Surrogate-model predictions

Q: What does estimated r²SCAN+rVV10 give for P6/mmm NbB2(10-11) on P63/mmc Sc2O2S(0001) (remark: this method failed a lab check: work of separation)?
A: The ideal work of separation is 0.86 J/m2.

Task: estimate the estimated r²SCAN+rVV10 result for the P2₁/m NbSe₃(10-1)/Pnma ZrGe(001) interface.
Answer: ideal work of separation 0.83 J/m2